Properties predicted by machine learning for known or invented materials.

We ran ML-DFT (r2SCAN) on TaInSi (space group Cc) and found that its phonon-limited resistivity at 300 K is 31.2 μΩ cm. We ran ML-DFT (r2SCAN) on Ir2Ga3 (space group P-3m1) and found that its phonon-limited resistivity at 300 K is 22.2 μΩ cm. When SrSb$_3$O$_6$ (space group #148) is calculated with ML-DFT (r2SCAN), the phonon-limited resistivity at 300 K is 96 μΩ cm. When AgFe$_5$P (space group #71) is calculated with ML-DFT (r2SCAN), the phonon-limited resistivity at 300 K is 26.8 μΩ cm. When Nd$_3$Nb$_2$As$_3$Se$_7$ (space group #12) is calculated with ML-DFT (r2SCAN), the phonon-limited resistivity at 300 K is 81 μΩ cm. When TaIrP (space group #198) is calculated with ML-DFT (r2SCAN), the phonon-limited resistivity at 300 K is 132 μΩ cm. When CaY4S6 (space group Cmcm) is calculated with ML-PBEsol+SOC, the phonon-limited resistivity at 300 K is 60 μΩ cm. We ran ML-DFT (r2SCAN) on SrLaMg$_2$Ru (space group #12) and found that its phonon-limited resistivity at 300 K is 53 μΩ cm. When LuCoAl (space group Amm2) is calculated with ML-DFT (PBEsol), the phonon-limited resistivity at 300 K is 79 μΩ cm. When Zr$_3$Ge$_2$ (space group #136) is calculated with ML-DFT (r2SCAN), the phonon-limited resistivity at 300 K is 51 μΩ cm. We ran ML-DFT (r2SCAN) on SrAs$_2$ (space group #62) and found that its phonon-limited resistivity at 300 K is 102 μΩ cm. We ran ML-PBEsol+SOC on LiTaNb$_2$ (space group #65) and found that its phonon-limited resistivity at 300 K is 31.4 μΩ cm.